According to ML-r2SCAN+rVV10, melt-quenched amorphous Ge<sub>0.16</sub>Te<sub>0.42</sub>Se<sub>0.42</sub> (remark: a learned potential made the glass) has a formation energy of 0.0 eV/atom. According to ML-r2SCAN+rVV10, melt-quenched amorphous Ge<sub>0.67</sub>Ti<sub>0.33</sub>O<sub>2</sub> (remark: a learned potential made the glass) has a formation energy of -2.2 eV/atom. According to ML-r2SCAN+rVV10, amorphous Si69Sr17Ga14 oxide (remark: a learned potential made the glass) has a formation energy of -2.9 eV/atom. At the ML-r2SCAN+rVV10 level, melt-quenched amorphous Si<sub>0.96</sub>Y<sub>0.04</sub>O<sub>1.98</sub> (remark: a learned potential made the glass) shows a formation energy of -3.0 eV/atom.